Machine-learning estimates, not calculations

## chalcopyrite AgGaTe2(110) with a rhombohedral Ba2PCl(10-14) overlayer
ML-r2SCAN+rVV10 results
work of separation: 0.8 J/m²

## Pm-3m Ni3Si(111) on R-3 CaPtF6(01-12)
ML-r2SCAN+rVV10 results
remark: this method failed a lab check: work of separation
work of separation: 0.8 J/m²

## Fm-3m Rh(110) on Fm-3m Pd(111)
ML-r2SCAN+rVV10 results
work of separation: 3.9 J/m²

## hexagonal GaN(0001)A with a monoclinic Pt3Si(110) overlayer
ML-r2SCAN+rVV10 results
remark: this method failed a lab check: work of separation
work of separation: 3.2 J/m²

## tetragonal Bi2O2Te(112) with a trigonal Zr5Te6(10-10) overlayer
ML-r2SCAN+rVV10 results
remark: this method failed a lab check: work of separation
work of separation: 0.9 J/m²

## Fd-3m YNi2(110) on R-3m PdCoO2(0001)
ML-r2SCAN+rVV10 results
work of separation: 5 J/m²

## orthorhombic TiGe2(010) with a tetragonal SrGa4(103) overlayer
ML-r2SCAN+rVV10 results
work of separation: 1.6 J/m²

## hexagonal YB2(11-20) with a cubic CoSi(100) overlayer
ML-r2SCAN+rVV10 results
work of separation: 2.7 J/m²

## rhombohedral Sb(01-15) with a cubic CoSi2(111) overlayer
ML-r2SCAN+rVV10 results
work of separation: 1.2 J/m²

## P63/mmc Co(0001) on Fddd TiGe2(111)
ML-r2SCAN+rVV10 results
work of separation: 2.9 J/m²

## Li(110) on SrHfO3(001) (orthorhombic perovskite structure)
ML-r2SCAN+rVV10 results
remark: this method failed a lab check: a work of adhesion's change between two substrates
work of separation: 1.2 J/m²

## P6/mmm HfB2(10-11) on P63/mmc Ti(10-10)
ML-r2SCAN+rVV10 results
work of separation: 4.5 J/m²

## B2 TiTc(111) with a hexagonal Ti(0001) overlayer
ML-r2SCAN+rVV10 results
work of separation: 5.3 J/m²

## tetragonal BaHI(001) with an AuCu3-type TmIn3(110) overlayer
ML-r2SCAN+rVV10 results
remark: this method failed a lab check: work of separation
work of separation: 0.4 J/m²

## Cu3Au(111) in contact with Pd2Si(0001)
ML-r2SCAN+rVV10 results
remark: this method has passed no lab check, and failed one on pairs that react
work of separation: 2.7 J/m²

## tetragonal CsN3(110) with a tetragonal NbAs(103) overlayer
ML-r2SCAN+rVV10 results
remark: this method failed a lab check: work of separation
work of separation: 0.2 J/m²

## orthorhombic Na3AgO2(110) with a chalcopyrite MgGeP2(101) overlayer
ML-r2SCAN+rVV10 results
work of separation: 1.6 J/m²

## hexagonal CuAlO2(10-10) with a hexagonal Dy(10-10) overlayer
ML-r2SCAN+rVV10 results
remark: this method failed a lab check: work of separation
work of separation: 2 J/m²

## GaSe(0001) (P6_3/mmc) with a cubic DyH2(111) overlayer
ML-r2SCAN+rVV10 results
remark: this method failed a lab check: work of separation
work of separation: 0.8 J/m²

## monoclinic CaGa4O7(110) with a cubic LuS(100) overlayer
ML-r2SCAN+rVV10 results
remark: this method failed a lab check: work of separation
work of separation: 2.1 J/m²

## rhombohedral CaGa2As2(10-14) with a delafossite PtCoO2(0001) overlayer
ML-r2SCAN+rVV10 results
remark: this method failed a lab check: work of separation
work of separation: 3.2 J/m²

## cubic NaCl(100) with a fcc Au(110) overlayer
ML-r2SCAN+rVV10 results
remark: this method failed a lab check: work of separation
work of separation: 0.5 J/m²

## Sc(0001) in contact with Ti-ended Ti5Si3(10−11)
ML-r2SCAN+rVV10 results
remark: this method has passed no lab check, and failed one on pairs that react
work of separation: 3.2 J/m²

## wurtz-stannite Cu2ZnSiS4(010) with a 1T-PdTe2(0001) overlayer
ML-r2SCAN+rVV10 results
remark: this method failed a lab check: work of separation
work of separation: 0.4 J/m²

## hexagonal V2AlC(0001) with a cubic ErSb(100) overlayer
ML-r2SCAN+rVV10 results
work of separation: 2.7 J/m²

## P63/mmc PdTe(10-10) on Fm-3m Rh(111)
ML-r2SCAN+rVV10 results
work of separation: 2.3 J/m²

## Fm-3m ZrO2(110) on P2/c GdTaO4(001)
ML-r2SCAN+rVV10 results
work of separation: 1.6 J/m²

## cubic TiIr3(110) with a L10 MnPt(110) overlayer
ML-r2SCAN+rVV10 results
work of separation: 4.6 J/m²

## monoclinic MgV2O6(10-1) with a tetragonal TaO2(110) overlayer
ML-r2SCAN+rVV10 results
remark: this method failed a lab check: work of separation
work of separation: 1.5 J/m²

## I4/mcm CuAl2(211) on Pm-3m LaMg(111)
ML-r2SCAN+rVV10 results
work of separation: 2.2 J/m²

## R32 Ni3Se2(01-12) on R-3 CaSnF6(01-12)
ML-r2SCAN+rVV10 results
remark: this method failed a lab check: work of separation
work of separation: 0.4 J/m²

## rhombohedral RbLuS2(0001) with a fluorite-type NiSi2(111) overlayer
ML-r2SCAN+rVV10 results
remark: this method failed a lab check: work of separation
work of separation: 0.4 J/m²